A fitted model's guesses (not first-principles results)

[ML-r2SCAN+rVV10] amorphous phosphorus aluminum yttrium oxynitride (P0.63Al0.29Y0.08O0.473N1.104) (remark: a learned potential made the glass): Young's modulus = 171 GPa
[ML-r2SCAN+rVV10] amorphous silicon boron magnesium oxynitride (Si0.64B0.26Mg0.1O0.122N1.099) (remark: a learned potential made the glass): Young's modulus = 212 GPa
[ML-r2SCAN+rVV10] amorphous Ti0.68Bi0.22Ba0.1O1.79 (remark: a learned potential made the glass): Young's modulus = 88 GPa
[ML-r2SCAN+rVV10] amorphous C74Si17N9 at 3.019 g/cm³ (remark: a learned potential made the glass): Young's modulus = 404 GPa